Surrogate-model predictions

2H-tungsten disulphide (space group P6_3/mmc), C-Ga pair (C_S–Ga_W) by estimated DFT-HSE06 → binding energy of the complex (energy released on pairing) for (C_S–Ga_W)′′ formed from C_S′ + Ga_W′ 0.04 eV
rutile stannic oxide (space group P4_2/mnm), F-Cu pair (F_O–Cu_i) by estimated DFT-HSE06 → binding energy of the complex (energy released on pairing) for EF at midgap -0.39 eV
indium gallium zinc oxide (InGaZnO4) (space group P2/m), Si-Co pair (Si_In–Co_i), ordered arrangement of the alloy atoms by ML-estimated DFT-HSE06 → binding energy of the complex (energy released on pairing) for (Si_In–Co_i)^••• formed from Si_In^• + Co_i^•• -0.26 eV
monoclinic hafnium dioxide (space group P2_1/c), Ba-Te pair (Ba_Hf–Te_O) by ML-predicted DFT-HSE06 → binding energy of the complex (energy released on pairing) for (Ba_Hf–Te_O)^•••• formed from Ba_Hf^× + Te_O^•••• 3.94 eV
beta-Ga2O3 (space group C2/m), Ca on Ga's site next to Sn on Ga's site by estimated DFT-HSE06 → binding energy of the complex (energy released on pairing) for (Ca_Ga–Sn_Ga)^• formed from Ca_Ga^× + Sn_Ga^• 0.14 eV
h-boron nitride, Mg-Ni pair (Mg_B–Ni_i) by ML-DFT-HSE06 → binding energy of the complex (energy released on pairing) for neutral pair from neutral constituents 3.12 eV
wurtzite AlN (space group P63mc), O on N's site next to Sn on Al's site by ML-predicted DFT-HSE06 → binding energy of the complex (energy released on pairing) for (O_N–Sn_Al)′′ formed from O_N′ + Sn_Al′ 1.76 eV
cubic diamond (carbon), Be-Be pair (Be_C–Be_i) by ML-estimated DFT-HSE06 → binding energy of the complex (energy released on pairing) for EF at midgap 3.5 eV
hexagonal La2O3 (space group P-3m1), Cl on O's site next to Mg on La's site by estimated DFT-HSE06 → binding energy of the complex (energy released on pairing) for (Cl_O–Mg_La)′ formed from Cl_O^× + Mg_La′ 0.9 eV
germanium (Ge), N-Cu pair (N_Ge–Cu_i) by estimated DFT-HSE06 → binding energy of the complex (energy released on pairing) for (N_Ge–Cu_i)^× formed from N_Ge′ + Cu_i^• 1.11 eV
diamond cubic Si (space group Fd-3m), Pd on Si's site next to interstitial O by ML-predicted DFT-HSE06 → binding energy of the complex (energy released on pairing) for neutral pair from neutral constituents 0.57 eV
zinc-blende Si0.5Ge0.5 (space group F-43m), Ga-Li pair (Ga_Si–Li_i), ordered arrangement of the alloy atoms by surrogate DFT-HSE06 → binding energy of the complex (energy released on pairing) for (Ga_Si–Li_i)^× formed from Ga_Si′ + Li_i^• 0.43 eV